# Properties predicted by machine learning for real and hypothetical materials

We ran ML-HSE06+SOC on the Zn0.5625Cd0.4375S0.4375Se0.5625/Ga0.75Al0.25As heterojunction grown on Ge(001) (remark: this method failed a lab check) and found that its electron barrier from the first layer into the second is 0.44 eV. When In0.125Ga0.875As/AlAs0.875Sb0.125 on GaAs(001) is calculated with ML-HSE06+SOC (remark: this method failed a lab check), the electron barrier from the first layer into the second is 0.19 eV. We ran ML-HSE06+SOC on the Mg0.75Hg0.25Se/Ga0.875Al0.125As heterojunction grown on In0.875Al0.125As(001) (remark: this method failed a lab check) and found that its electron barrier from the first layer into the second is -0.18 eV. When the GaAs/AlSb0.5As0.5 heterojunction grown on In0.0625Ga0.9375As(001) is calculated with ML-HSE06+SOC (remark: this method failed a lab check), the electron barrier from the first layer into the second is 0.10 eV. When CdS0.75Te0.25/Zn0.9375Cd0.0625Te on AlSb(001) is calculated with ML-HSE06+SOC (remark: this method failed a lab check), the electron barrier from the first layer into the second is 1.12 eV. We ran ML-HSE06+SOC on the Al0.8125Ga0.1875As0.875P0.125/In0.125Al0.875As0.25Sb0.75 heterojunction grown on ZnS(110) (remark: this method failed a lab check) and found that its electron barrier from the first layer into the second is -0.31 eV. When the In0.375Al0.625As0.1875P0.8125/Al0.25Ga0.75P0.6875Sb0.3125 heterojunction grown on InAs(001) is calculated with ML-HSE06+SOC (remark: this method failed a lab check), the electron barrier from the first layer into the second is -0.10 eV. When the AlP0.6875As0.3125/GaP0.6875As0.3125 heterojunction grown on Al0.1875Ga0.8125P(001) is calculated with ML-HSE06+SOC (remark: this method failed a lab check), the electron barrier from the first layer into the second is 0.59 eV. When Si0.90625Ge0.09375/Si0.5Ge0.5 on Si0.5Ge0.5(001) is calculated with ML-HSE06+SOC (remark: this method failed a lab check), the electron barrier from the first layer into the second is 0.38 eV. When the InAs/Ga0.4375In0.5625P heterojunction grown on Si(110) is calculated with ML-HSE06+SOC (remark: this method failed a lab check), the electron barrier from the first layer into the second is 0.74 eV. When the Al0.8125In0.1875As/In0.1875Ga0.8125As0.9375Sb0.0625 heterojunction grown on GaAs(001) is calculated with ML-HSE06+SOC (remark: this method failed a lab check), the electron barrier from the first layer into the second is -0.37 eV. We ran ML-HSE06+SOC on GaAs/Hg0.25Zn0.4375Cd0.3125S on InP(001) (remark: this method failed a lab check) and found that its electron barrier from the first layer into the second is -0.19 eV.